Properties predicted by machine learning

- SrSn18PbF4 (space group Cm): ML-r²SCAN volume-normalized absorption cross section of a small nanosphere in water (700–1350 nm) 2.81 μm²/μm³
- trigonal W7Mo5NbTa6Zr (space group P3): ML-r²SCAN volume-normalized absorption cross section of a small nanosphere in water (700–1350 nm) 4.30 μm²/μm³
- Y2RhCo2 (space group Immm): ML-r²SCAN volume-normalized absorption cross section of a small nanosphere in water (700–1350 nm) 4.22 μm²/μm³
- rhombohedral intermetallic Y4RhCu2Zn (space group R-3m): ML-r²SCAN volume-normalized absorption cross section of a small nanosphere in water (700–1350 nm) 8.00 μm²/μm³
- monoclinic Sr2CaGe2Zn4 (space group C2/m): ML-r2SCAN+rVV10 volume-normalized absorption cross section of a small nanosphere in water (700–1350 nm) 5.71 μm²/μm³
- monoclinic intermetallic Mg2PtAu (space group P21/m): ML-r²SCAN volume-normalized absorption cross section of a small nanosphere in water (700–1350 nm) 4.53 μm²/μm³
- monoclinic calcium palladium silicide (Ca2Pd3Si2) (space group C2/m): ML-r²SCAN volume-normalized absorption cross section of a small nanosphere in water (700–1350 nm) 6.02 μm²/μm³
- W4Zn13 (space group C2/m): ML-r²SCAN volume-normalized absorption cross section of a small nanosphere in water (700–1350 nm) 4.33 μm²/μm³
- Ba4Ni2Pt (space group R-3m): ML-r²SCAN volume-normalized absorption cross section of a small nanosphere in water (700–1350 nm) 8.7 μm²/μm³
- monoclinic magnesium nickel germanide (Mg6Ni5Ge) (space group P2/m): ML-r²SCAN volume-normalized absorption cross section of a small nanosphere in water (700–1350 nm) 5.34 μm²/μm³
- Sr2RhIrZn6 (space group R-3m): ML-r²SCAN volume-normalized absorption cross section of a small nanosphere in water (700–1350 nm) 10.3 μm²/μm³
- tetragonal calcium rhodium iridium silicide (CaRhIrSi2) (space group I-4m2): ML-r²SCAN volume-normalized absorption cross section of a small nanosphere in water (700–1350 nm) 6.14 μm²/μm³